Machine-learning estimates, not calculations

Q: What does surrogate HSE06 give for N on the O sublattice with one Mn atom in an interstitial position as its nearest neighbour in monoclinic HfO2 (remark: shallow levels aren't counted)?
A: The transition level above valence band (+6/+4) is 0.55 eV.